Estimated by a model fitted to DFT

β-Ga2O3, nearest-neighbor pair of substitutional Mn on the Ga sublattice and K at a Ga site by estimated HSE06 -> neutral binding energy 1.39 eV
silicon, single Ni interstitial and Fe at an interstitial site on neighbouring sites by ML-predicted HSE06 -> binding energy (positive if they attract) (between neutral defects) 0.18 eV
bulk 2H-WS2, substitutional Re on the W site adjacent to Ge at a site normally held by W by surrogate HSE06 -> fixed-charge binding energy for Ge_W(-1) + Re_W(+1) → Ge_W–Re_W(0) 0.46 eV
alpha-Al2O3 (space group R-3c), first-neighbour pair formed by Cl occupying one O site and an extra Cu atom between lattice sites by ML-estimated HSE06 -> energy lowering upon pairing, Cl_O(-1) + Cu_i(-1) → Cl_O–Cu_i(-2) 0.85 eV
bixbyite Y2O3, Be_Y substitution next to substitutional zirconium on the yttrium sublattice by ML-HSE06 -> binding energy (positive if they attract) (Be_Y(0) + Zr_Y(+1) → Be_Y–Zr_Y(+1)) 0.29 eV
HfZrO4 (space group Pc), Si_Zr substitution paired with Sr substituting for Zr, an ordered alloy by estimated HSE06 -> pair binding energy at total charge 0 1.55 eV
hafnon, HfSiO4, nearest-neighbour pair of the Be-on-Si substitution and Sc substituting for Si by estimated HSE06 -> energy gain upon Be_Si(0) + Sc_Si(0) → Be_Si–Sc_Si(0) 1.31 eV
hexagonal La2O3, complex of S in place of one O atom and an extra, interstitial O atom by ML-estimated HSE06 -> binding energy associated with S_O(+2) + O_i(0) → S_O–O_i(+2) 2.2 eV
zinc-blende InP, 1NN complex of substitutional As on the In site with the Re_In substitutional defect by estimated HSE06 -> binding energy (positive if they attract) (As_In(+1) + Re_In(+1) → As_In–Re_In(+2)) 0.14 eV
C (space group Fd-3m), complex of Ge at a C site and a Mn interstitial by surrogate HSE06 -> binding energy (positive if they attract) (Ge_C(0) + Mn_i(-1) → Ge_C–Mn_i(-1)) 0.74 eV
rutile SnO2 (space group P42/mnm), N at a site normally held by O as a nearest neighbour of C at a site normally held by O by surrogate HSE06 -> binding energy (positive if they attract) (C_O(+2) + N_O(-1) → C_O–N_O(+1)) 2.57 eV
2H-MoS2 (space group P63/mmc), nearest-neighbour configuration of Ca on the Mo sublattice and B on the Mo sublattice by surrogate HSE06 -> binding energy of the complex formed via B_Mo(-1) + Ca_Mo(-1) → B_Mo–Ca_Mo(-2) 1.01 eV
zinc-blende ZnS (space group F-43m), single Ti atom replacing Zn as a nearest neighbour of Sn substituting for Zn by ML-HSE06 -> stabilization energy of the pair in Sn_Zn(0) + Ti_Zn(-1) → Sn_Zn–Ti_Zn(-1) 0.39 eV
polar orthorhombic HfO2, B on Hf's site next to Zr on Hf's site by ML-estimated HSE06 -> energy released by the reaction B_Hf(-1) + Zr_Hf(0) → B_Hf–Zr_Hf(-1) 0.1 eV
alpha-quartz GeO2, Li_i interstitial next to interstitial N by ML-predicted HSE06 -> reaction energy gain for Li_i(+1) + N_i(-2) → Li_i–N_i(-1) 2.63 eV
low quartz (SiO2), substitutional Ge on the Si sublattice next to an extra, interstitial Cu atom by ML-HSE06 -> binding energy in the neutral charge state 1.27 eV